Surrogate-model predictions

Task: estimate the surrogate HSE06 result for a single Cl atom replacing Si with one Au atom in place of a host Si atom as its nearest neighbour in 4H-SiC (remark: shallow levels aren't counted).
Answer: thermodynamic -1/-2 level above the valence band 2.53 eV

Q: What does surrogate HSE06 give for a pair made of a Ge substitutional on Zr and a vanadium interstitial in monoclinic zirconium oxide (remark: shallow levels aren't counted)?
A: The (0/−) level relative to the valence band maximum is 3.72 eV.

Task: estimate the ML-HSE06 result for a complex of Fe on the Zn site and a V_O vacancy in wurtzite ZnO (remark: shallow levels aren't counted).
Answer: +2/0 level relative to the VBM 1.71 eV

Task: estimate the ML-estimated HSE06 result for magnesium substituting for aluminum paired with tantalum replacing an aluminum atom in wurtzite AlN (remark: shallow levels aren't counted).
Answer: transition level above valence band (0/-1) 4.91 eV

Task: estimate the ML-HSE06 result for a nearest-neighbor pair of a C_i interstitial and substitutional Ge on the Si sublattice in hafnon (HfSiO4) (remark: shallow levels aren't counted).
Answer: location of ε(+2/+1) above the valence band edge 3.03 eV

Task: estimate the surrogate HSE06 result for the nearest-neighbour pair of the H interstitial and As substituting for Sb in zinc-blende GaSb (remark: shallow levels aren't counted).
Answer: transition level above valence band (+1/-1) 0.51 eV

Q: What does surrogate HSE06 give for the Nb_W-Sn_W pair in 2H-WS2 in P63/mmc (remark: shallow levels aren't counted)?
A: The -1/-2 level, VBM-referenced is 0.7 eV.

Task: estimate the ML-estimated HSE06 result for Na on Mo's site next to Se on S's site in 2H-MoS2 in P63/mmc (remark: shallow levels aren't counted).
Answer: transition level above valence band (-2/-3) 1.07 eV